Calculated results with some random noise added

Calculations on Zr diffusing interstitially in 3C-silicon carbide (q=+4) with approximate hybrid DFT (HSE06) (remark: In r2SCAN a form with the displaced host atom further from the guest, or the host further rearranged, lies up to 0.5 eV below the lowest compact form) yield an energy barrier for three-dimensional migration of 3.09 eV.